Properties predicted by machine learning for real and hypothetical materials (not first-principles results).

ML-r2SCAN predicts that Hf/V site exchange in V₃HfN₄ (Pm3̄m) (charge: 0) has an E_f (close antisite pair) of 0.00 eV.

ML-r2SCAN predicts that the Be impurity in Ni at T = 400 K has a free energy of solute segregation to grain boundaries of -0.40 eV.

ML-HSE06 with spin–orbit coupling gives the Al₀.₆₈₇₅Ga₀.₃₁₂₅N/In₀.₀₆₂₅Al₀.₉₃₇₅N interface on a (0001) InN substrate (remark: this method failed a lab check) an electron barrier from Al₀.₆₈₇₅Ga₀.₃₁₂₅N into In₀.₀₆₂₅Al₀.₉₃₇₅N of 0.24 eV.

ML-HSE06 predicts that the (100) surface of Hg3VTe4 (P-43m) (from the bulk band edges) has an IP of 5.06 eV.

ML-r2SCAN+rVV10 predicts that In₂TlKTe₄ (I422) has a hole effective mass mh* of 0.67 m_e.

ML-r2SCAN gives ScAcP₂ (P4/mmm) a plasma frequency of 1.37 eV.

ML-r2SCAN gives a (111)-oriented ZnScYLa surface (P4mm) a γ_surf of 1.05 J/m2.

ML-r2SCAN+rVV10 predicts that amorphous In-Zn-Ga-O (cation ratio In:Zn:Ga = 43:36:21) (remark: a learned potential made the glass) has an energy of formation of -1.75 eV/atom.

ML-r2SCAN gives a (111̄)-oriented La₂₉Te₇P₃Se₁₁N₈ surface (Cm) a γ_surf of 0.69 J/m2.

ML-r2SCAN+rVV10 on a learned potential's paths predicts that Th migration by the interstitial mechanism in Cs4Rb2Th6S15 (Pcca) (charge: 2, path: the easiest) has a barrier height for migration of 1.78 eV.

ML-RPBE predicts that a (011)-oriented Na₁₆Cs₁₆SbP₃ surface (P2/m) has a RPBE adsorption energy of H of -0.19 eV.

ML-r2SCAN predicts that CaThAs₂O₈ (Pc) has a ΔEf of -2.52 eV/atom.